A fitted model's guesses for materials that may not exist (not first-principles results)

We ran ML-r2SCAN, quasi-harmonic to first order on SrGa2 [Fd-3m] and found that its mean linear thermal expansion at 300 K by r2SCAN is 21.3 10⁻⁶/K.

We ran an ML model of the study of a defect (r2SCAN+rVV10, against HSE06's band edges) on the nickel interstitial in Bi3O2S3 [I4/mmm] (remark: further charges may be stable) and found that its defect's formation energy in mid-gap, under the growth that favours it is 1.05 eV.

We ran ML-GW (G0W0@r2SCAN) on La2O2(SO4) [C2/c] and found that its predicted band gap is 7.99 eV.

When Pb(111) on PtCoO2(11−20) (delafossite structure) is calculated with ML-r2SCAN+rVV10 (remark: this method failed a lab check), the work of separation is 1.53 J/m².